Learned estimates of DFT results for known or invented materials (not calculations)

1. UTiI6 (C2/m): ML-r2SCAN+U+rVV10 m_h* 4.8 m_0
2. Al2 Ba1 Te4 (P4/nbm), T/K = 300: ML-r2SCAN+rVV10 κ_lat without phonon-isotope scattering 2.26 W m-1 K-1
3. amorphous tantalum tungsten oxide (W/(Ta+W) = 0.34): ML-r2SCAN with HSE06's shift (remark: a learned potential made the glass; this method failed a lab check) predicted optical gap E_opt from Tauc extrapolation 4.16 eV
4. ordered Sr₅.₅Ca₀.₅Si₂Se₅ (P2₁/m): ML-DD-RSH-CAM with spin-orbit coupling predicted bandgap 1.85 eV
5. C1 Cs1 O3 (P2₁/c): ML-HSE06, on the structure from r2SCAN optical dielectric constant 2.26
6. a-SiO₂/(Sn,Ba)O_x/a-HfO₂ (Sn:Ba = 75:25 in the interlayer): ML-r2SCAN meta-GGA (remark: a learned potential made the glass; this method failed a lab check; the HfO2 is largely crystalline) shift in threshold voltage -0.442 V
7. 1L ZrNCl contacted by Cu(110): ML-r2SCAN+rVV10 with HSE06 band edges (remark: this method failed a lab check) n-type barrier height 0.05 eV
8. InRh7 (Fm-3m), (111) surface: ML-RPBE adsorption energy of atomic nitrogen at the GGA-RPBE level -0.12 eV
9. Ag1 Cl6 Rb1 Re1 (P-1): ML-r2SCAN meta-GGA electron effective mass 8.0 m_0
10. Cd3 Se1 Te2 (Cc): ML-HSE06 with spin-orbit coupling where it matters, averaged at 300 K, over all directions HSE06 mean hole effective mass m_h* 0.57 m_0
11. Ba1 Gd2 O4 (Pnma): ML-r2SCAN, quasi-harmonic to first order r2SCAN-calculated average linear thermal expansivity at room temperature 10.3 10⁻⁶/K
12. Ag11 Ir1 La4 (P6/mmm), (0001) surface: ML-r2SCAN+rVV10 surface energy per unit area 1.11 J/m2